ML estimates for materials that may not exist

compound & functional & remark & refractive index n at λ = 633 nm \\
\hline
amorphous tantalum silicon strontium oxide (Ta$_{0.63}$Si$_{0.27}$Sr$_{0.1}$O$_{2.215}$) & ML-r2SCAN with HSE06's shift & a learned potential made the glass; this method failed a lab check & 1.90 \\
amorphous yttrium silicon zirconium oxide (Y$_{0.72}$Si$_{0.21}$Zr$_{0.07}$O$_{1.64}$) & ML-r2SCAN with HSE06's shift & a learned potential made the glass; this method failed a lab check & 1.91 \\
amorphous Si38Ca36Al26 oxynitride with 28% N & ML-r2SCAN with HSE06's shift & a learned potential made the glass; this method failed a lab check & 1.77 \\
amorphous Ta63Si31Y6 oxynitride with 41% N & ML-r2SCAN with HSE06's shift & a learned potential made the glass; this method failed a lab check & 2.25 \\
amorphous silicon titanium sodium oxide (Si$_{0.59}$Ti$_{0.28}$Na$_{0.13}$O$_{1.805}$) & ML-r2SCAN with HSE06's shift & a learned potential made the glass; this method failed a lab check & 1.68 \\
amorphous La94Nb6 oxide & ML-r2SCAN with HSE06's shift & a learned potential made the glass; this method failed a lab check & 2.09 \\
amorphous SiMgScON (26 at.% Si, 11.5 at.% Mg, 6.6 at.% Sc, 20.7 at.% O and 35.2 at.% N) & ML-r2SCAN with HSE06's shift & a learned potential made the glass; this method failed a lab check & 1.96 \\
amorphous LaScON (22.5 at.% La, 21.6 at.% Sc, 35.2 at.% O and 20.7 at.% N) & ML-r2SCAN with HSE06's shift & a learned potential made the glass; this method failed a lab check & 2.38 \\
amorphous aluminum barium oxide (Al$_{0.85}$Ba$_{0.15}$O$_{1.425}$) & ML-r2SCAN with HSE06's shift & a learned potential made the glass; this method failed a lab check & 1.67 \\
amorphous phosphorus boron oxide (P$_{0.69}$B$_{0.31}$O$_{2.19}$) & ML-r2SCAN with HSE06's shift & a learned potential made the glass; this method failed a lab check & 1.53 \\
amorphous Al40B28Si25P7 oxide & ML-r2SCAN with HSE06's shift & a learned potential made the glass; this method failed a lab check & 1.52 \\
amorphous N-Hf (43 at.% Hf, balance N, 2.305 g/cm3) & ML-r2SCAN with HSE06's shift & a learned potential made the glass; this method failed a lab check & 2.51 \\
amorphous Zn58Sb28In14 oxide & ML-r2SCAN with HSE06's shift & a learned potential made the glass; this method failed a lab check & 2.07 \\
amorphous bismuth boron silicon oxide (Bi$_{0.6}$B$_{0.33}$Si$_{0.07}$O$_{1.535}$) & ML-r2SCAN with HSE06's shift & a learned potential made the glass; this method failed a lab check & 2.15 \\
amorphous HfAlTiON (22.4 at.% Hf, 6.8 at.% Al, 6.4 at.% Ti, 58 at.% O and 6.4 at.% N) & ML-r2SCAN with HSE06's shift & a learned potential made the glass; this method failed a lab check & 2.16 \\
amorphous SiAlON (20.2 at.% Si, 18.7 at.% Al, 46.4 at.% O and 14.7 at.% N) & ML-r2SCAN with HSE06's shift & a learned potential made the glass; this method failed a lab check & 1.70 \\